Estimated by a model fitted to DFT

When F(O)-K(Hf) in baddeleyite-type hafnium(IV) oxide is calculated with estimated HSE (remark: shallow levels aren't counted), the (2+/+) CTL above the VBM is 0.61 eV.

We ran estimated r²SCAN on magnesium interstitial migration in 4H-carborundum (2+ charge state) and found that its migration barrier is 2.39 eV.